Rough figures, taken from calculations and perturbed at random.

Turning to cubic MgO(100) with a cubic YN(100) overlayer, the approximate r²SCAN+rVV10 with HSE06 band edges conduction offset (film less substrate) amounts to about -2.42 eV.
Here the binding energy (positive if they attract) (between neutral defects) for Si on In's site next to Si on In's site in bixbyite In2O3 (Ia-3) is given by approximate DFT-HSE06 as 0.68 eV.
According to approximate DFT-HSE06, the binding energy (positive if they attract) (Fermi level at the valence band's top) for a defect pair of an oxygen dopant on a carbon site and a phosphorus dopant on a carbon site in 4H-SiC equals about -1.0 eV.
The value we adopt for the approximate HSE06 + SOC hole barrier from the first layer into the second of In0.625Al0.375As0.75P0.25/In0.4375Al0.3125Ga0.25As (substrate: InP(001)) is about -0.1 eV.
Approximate DFT-HSE06 binding energy (positive if they attract) (Ge_Zr(-2) + Hf_Zr(0) → Ge_Zr–Hf_Zr(-2)) for a defect pair of a germanium dopant on a zirconium site and a hafnium dopant on a zirconium site in monoclinic ZrO2 (P21/c): about 0.05 eV.
For reference, the approximate r²SCAN+rVV10 with HSE06 band edges electron barrier for monolayer WSSe (S side down) supported on VS2 (remark: this method failed a lab check: a barrier's change between two contacts, against spectra) is about 1.40 eV.
Method: approximate r²SCAN+rVV10; property: work of separation; structure: C2/m NbSb2(20-1) on I-42d AgAlTe2(110) (remark: this method failed a lab check: work of separation); value: about 0.8 J/m².
The binding energy (positive if they attract) (La_Hf(+1) + Sc_Hf(0) → La_Hf–Sc_Hf(+1)) that approximate DFT-HSE06 assigns to a defect pair of a lanthanum dopant on a hafnium site and a scandium dopant on a hafnium site in baddeleyite-type HfO2 (remark: the host may rearrange around La_Hf–Sc_Hf(+1); a lower state of La_Hf–Sc_Hf(+1) may be missing; the host may rearrange around La_Hf(+1)) is about 1.84 eV.
The energy relative to the main interface site (in place of Ge, in the third atomic layer of Si0.75Ge0.25) that approximate DFT-r2SCAN assigns to the Si-on-Si0.75Ge0.25(001) heterojunction with Pb incorporated on an interfacial Ge or Si lattice site (1.66×10¹⁴ atoms/cm²) (remark: the alloy is an ordered stand-in) is about 0.00 eV.
With approximate DFT-r2SCAN, the energy relative to the main interface site (in place of Si, in the first atomic layer of Si) for Sn in place of Ge or Si at the interface of Si0.5Ge0.5 on Si(001) (1.69×10¹⁴ per cm²) (remark: the alloy is an ordered stand-in) is 0.0 eV.
Method: approximate DFT-HSE06; property: migration barrier (within the (0 0 1) plane); structure: interstitial beryllium diffusion in rhombohedral LiTaO3 (+2 charge state); value: 0.55 eV.
With exchange and correlation described by approximate DFT-HSE06, the binding energy (positive if they attract) (between neutral defects) for a defect pair of substitutional germanium and substitutional tin in C (Fd-3m) (remark: Ge_C–Sn_C(0) may not be converged) is -3.55 eV.
At the approximate r²SCAN+rVV10 with HSE06 band edges level, the electron barrier from the lower sheet into the upper for a vertical MgCl2/Mo0.5W0.5S2 heterostructure of monolayers is about 1.84 eV.
The approximate DFT-HSE06 data give the segregation energy (from the interior of Al0.25Ga0.75N) for P in place of N at the interface of Al0.25Ga0.75N on GaN(0001) (2.85×10¹⁴ per cm²) as about -0.4 eV.
The predicted hole barrier from the first layer into the second for KTa0.5Nb0.5O3/BiAl0.5Y0.5O3 (substrate: SrTiO3(001)), using approximate dielectric-dependent hybrid + SOC, is about -0.07 eV.
